Neural-network predictions for materials that may not exist (not calculations).

Calculations on NiRuZnGe (Fm-3m) with ML-r2SCAN meta-GGA yield a volume dependence of the magnetic moment, ∂ln m/∂ln V of 5.1. With ML-r2SCAN meta-GGA, we obtain for Ag4Zn6AlMn2Y3S16 (P2/c, no. 13) a volume dependence of the magnetic moment, ∂ln m/∂ln V of 0.1. Calculations on InCo2Y2 (Cmmm, no. 65) with ML-r2SCAN meta-GGA yield a volume dependence of the magnetic moment, ∂ln m/∂ln V of 0.9. With ML-r2SCAN meta-GGA, we obtain for SrMnIrSi2 (I-4m2) a volume dependence of the magnetic moment, ∂ln m/∂ln V of 0.8. With ML-r2SCAN meta-GGA, we obtain for Ni7Ti9Ba7SbP14 (I-4m2, no. 119) a volume dependence of the magnetic moment, ∂ln m/∂ln V of 4.1. With ML-r2SCAN+U, we obtain for ZrNiSr2O6 (P1, no. 1) a volume dependence of the magnetic moment, ∂ln m/∂ln V of 1.3. With ML-r2SCAN+U, we obtain for Sr2NiReO6 (Fm-3m) a volume dependence of the magnetic moment, ∂ln m/∂ln V of 0.0. With ML-r2SCAN meta-GGA, we obtain for Cr8GaMn3Se16 (R3m, no. 160) a volume dependence of the magnetic moment, ∂ln m/∂ln V of 0.3. With ML-r2SCAN meta-GGA, we obtain for Cu7Zn (Fm-3m, no. 225) a volume dependence of the magnetic moment, ∂ln m/∂ln V of 1.1. Calculations on Ca8La4Cu3Ni2 (Pmm2) with ML-r2SCAN meta-GGA yield a volume dependence of the magnetic moment, ∂ln m/∂ln V of 0.6. With ML-r2SCAN meta-GGA, we obtain for GeMo2N4 (R3m) a volume dependence of the magnetic moment, ∂ln m/∂ln V of 1.2. Calculations on RuNbO4 (P21/c) with ML-r2SCAN meta-GGA yield a volume dependence of the magnetic moment, ∂ln m/∂ln V of 0.8. With ML-r2SCAN+U, we obtain for Mo2ScBe3O9 (Cm, no. 8) a volume dependence of the magnetic moment, ∂ln m/∂ln V of 0.3. Calculations on Mn4Ga2GeSi (P4/mmm, no. 123) with ML-r2SCAN meta-GGA yield a volume dependence of the magnetic moment, ∂ln m/∂ln V of 1.1. Calculations on IrNi3Co3Ga2 (R-3c, no. 167) with ML-r2SCAN meta-GGA yield a volume dependence of the magnetic moment, ∂ln m/∂ln V of 0.8. With ML-r2SCAN meta-GGA, we obtain for Pd3CoIn12Nb2Ca3 (Cmcm, no. 63) a volume dependence of the magnetic moment, ∂ln m/∂ln V of 3.2.